Machine-learning estimates, not calculations

We ran ML-r2SCAN+rVV10 on Pm-3m TbZn(110) on I4/mmm Hf3Te2(001) and found that its interface separation energy is 1.2 J/m². When the hexagonal NbN(10-11)/Pd20Te7(01-12) interface is calculated with ML-r2SCAN+rVV10, the interface separation energy is 3.3 J/m². We ran ML-r2SCAN+rVV10 on the NdGa2(10-11)/IrO2(110) interface and found that its interface separation energy is 3.6 J/m². We ran ML-r2SCAN+rVV10 on Ni(111) on Li3PO4(010) (lithiophosphate structure) (remark: this method failed a lab check: a work of adhesion's change between two substrates) and found that its work of interfacial separation per unit area is 0.8 J/m². When Pm-3m HfIr3(111) on Im-3m Li(110) is calculated with ML-r2SCAN+rVV10, the interface separation energy is 2.7 J/m². We ran ML-r2SCAN+rVV10 on the Sn(100)/CdF2(110) (fluorite structure) interface (remark: this method failed a lab check: a work of adhesion's change between two substrates) and found that its work of interfacial separation per unit area is 0.7 J/m². When the BaNbO3(111)/PtTe(0001) interface is calculated with ML-r2SCAN+rVV10, the interface separation energy is 1.7 J/m². When Pnma Ir2Si(100) on P6/mmm ThNi2(10-10) is calculated with ML-r2SCAN+rVV10, the interface separation energy is 5.4 J/m². We ran ML-r2SCAN+rVV10 on the Cd(0001)/Li2CO3(001) (zabuyelite structure) interface (remark: this method failed a lab check: a work of adhesion's change between two substrates) and found that its work of interfacial separation per unit area is 0.4 J/m². When Sb(0001) on SrMoO4(112) (scheelite structure) is calculated with ML-r2SCAN+rVV10 (remark: this method failed a lab check: a work of adhesion's change between two substrates), the work of interfacial separation per unit area is 0.3 J/m². When P4/nmm ThOS(001) on R-3 CaMgC2O6(21-34) is calculated with ML-r2SCAN+rVV10, the interface separation energy is 0.7 J/m². When the Gd2BiO2(001)/Cu2S(101) interface is calculated with ML-r2SCAN+rVV10 (remark: this method failed a lab check: work of separation), the interface separation energy is 2.7 J/m². We ran ML-r2SCAN+rVV10 on P6/mmm ThNi2(0001) on Pm-3m Sr3SnO(110) and found that its interface separation energy is 1.9 J/m². When P-6m2 WC(10-10) on Imm2 Cu2SnTe3(010) is calculated with ML-r2SCAN+rVV10, the interface separation energy is 1.3 J/m². We ran ML-r2SCAN+rVV10 on P-3m1 Ag2F(01-11) on C2/m Ni3Sn4(001) and found that its interface separation energy is 1.5 J/m². We ran ML-r2SCAN+rVV10 on the Zr(0001)/TaSi2(11−21) (C40 structure) interface (remark: this method has passed no lab check, and failed one on pairs that react) and found that its work of interfacial separation per unit area is 4.1 J/m².